Estimates for ideal, clean interfaces

Within surrogate r2SCAN+rVV10, cubic HfRu(110)/hexagonal SrAgP(10-10) (remark: this method failed a lab check: work of separation) is found to have a work per unit area to separate the interface into two free surfaces of 1.7 J/m2.